Estimates, from a fitted model

# ML-estimated thermal conductivity [W/(m K)]; ML-estimated formation enthalpy [eV/atom]; ML-estimated modulus of rigidity [GPa]; ML-estimated melting point [K]; ML-estimated linear thermal expansion coefficient [10⁻⁶/K]
Tb3Tl3Sb2Se3S6: 0.70 -1.19 21.8 1200 14.3
AlCr4.5In0.5S8: 2.15 -0.96 39.0 1600 9.3
Zn0.23Be0.77Se: 16.3 -0.91 46.3 1800 8.0
KMnGe3Br15: 0.62 -0.92 6.2 460 26.9
BaTi0.77Zr0.23O3: 2.49 -3.48 75 1900 9.4
NaAl2AgSe4: 0.81 -1.00 13.5 1200 10.4
SmNbP3: 5.9 -1.11 63 1800 9.7
CuPbS2: 1.30 -0.35 19.3 910 10.3
YCoN: 4.75 -1.11 80 1900 9.1
K9SbTe6 [I4/mcm]: 0.66 -1.02 7.1 990 33.0
TmPdSb: 3.04 -1.19 47.4 1800 11.4
GaSiTe3: 1.06 -0.30 15.7 890 13.6
Zr5As4: 6.6 -1.23 68 2300 10.3
AgCl2: 0.78 -0.47 7.3 540 26.1
TiZnTe3: 0.89 -0.69 17.3 1100 16.8
Sc1.2Yb0.8Si2O7: 5.1 -3.52 71 2200 4.0
NaCaBeSi2O6Cl: 2.36 -3.05 42.3 1500 11.7
Ho3SbO7 [Fm-3m]: 1.69 -3.30 90 2400 8.8
SmMg1.94Zn0.06Bi2: 2.92 -0.62 26.4 1200 13.5
Y2HgSe4: 1.27 -1.58 20.1 1600 8.4
Ba3ZnN2O [P4/mmm]: 1.29 -1.23 26.3 1300 15.1
LiY0.6Lu0.4F4 [I41/a]: 4.35 -4.05 36.5 1100 13.0
CsFe8Bi5W2O26: 2.12 -1.70 39.8 1300 8.8
Ho4O12Si3: 4.01 -3.66 67 2200 5.4
TmZnSiSbAs2: 2.17 -0.56 34.0 1300 8.8
Mg6Nb2Sn3Te3O23: 1.56 -2.27 46.1 1500 9.2
Cu3Gd3As4: 2.40 -1.01 52 1700 13.7
Gd3Ga5Se12: 1.07 -1.26 23.8 1300 11.5
CsNaTe: 0.72 -1.19 7.8 1000 33.8
Ba0.48Sr0.52F2: 3.55 -4.20 28.6 1500 20.2
FeSiTe3: 1.88 -0.23 16.9 990 12.8
SmBa4B3O10: 1.45 -3.20 32.5 1800 11.6